ML Sb2Te3/1T-TaSe2 interface
functional: ML-r²SCAN+rVV10 with HSE06 band edges
remark: this method failed a lab check
electron Schottky barrier: 0.39 eV

monolayer Sb2Te3 on ZrSiSe
functional: ML-r²SCAN+rVV10 with HSE06 band edges
remark: this method failed a lab check
electron Schottky barrier: 0.33 eV

monolayer WSSe (Se side down) on graphite
functional: ML-r²SCAN+rVV10 with HSE06 band edges
remark: this method failed a lab check
electron Schottky barrier: 1.21 eV

ML MoS2/TaC (100) interface
functional: ML-r²SCAN+rVV10 with HSE06 band edges
remark: this method failed a lab check
electron Schottky barrier: 0.20 eV

ML Sb2Te3/Re (10-10) interface
functional: ML-r²SCAN+rVV10 with HSE06 band edges
remark: this method failed a lab check
electron Schottky barrier: -0.10 eV

ML SnS/TiN (110) interface
functional: ML-r²SCAN+rVV10 with HSE06 band edges
remark: this method failed a lab check
electron Schottky barrier: 1.05 eV

ML antimonene/Pt3Sn (111) interface
functional: ML-r²SCAN+rVV10 with HSE06 band edges
remark: this method failed a lab check
electron Schottky barrier: 0.82 eV

ML BiOBr/NbC (100) interface
functional: ML-r²SCAN+rVV10 with HSE06 band edges
remark: this method failed a lab check
electron Schottky barrier: -0.55 eV

ML PdSe2/ZrSiTe interface
functional: ML-r²SCAN+rVV10 with HSE06 band edges
remark: this method failed a lab check
electron Schottky barrier: 1.24 eV

ML ZrSe2/ZrN (100) interface
functional: ML-r²SCAN+rVV10 with HSE06 band edges
remark: this method failed a lab check
electron Schottky barrier: 0.18 eV

ML arsenene/HfSiS interface
functional: ML-r²SCAN+rVV10 with HSE06 band edges
remark: this method failed a lab check
electron Schottky barrier: 1.19 eV

monolayer SnO on Pd(111)
functional: ML-r²SCAN+rVV10 with HSE06 band edges
remark: this method failed a lab check
electron Schottky barrier: 1.89 eV

ML phosphorene/Ti (0001) interface
functional: ML-r²SCAN+rVV10 with HSE06 band edges
remark: this method failed a lab check
electron Schottky barrier: 0.84 eV

ML MoSSe (Se side down)/NiTe2 interface
functional: ML-r²SCAN+rVV10 with HSE06 band edges
remark: this method failed a lab check
electron Schottky barrier: 0.96 eV

ML BiOBr/CuZn (110) interface
functional: ML-r²SCAN+rVV10 with HSE06 band edges
remark: this method failed a lab check
electron Schottky barrier: -0.25 eV

ML ZrNCl/In (001) interface
functional: ML-r²SCAN+rVV10 with HSE06 band edges
remark: this method failed a lab check
electron Schottky barrier: 0.18 eV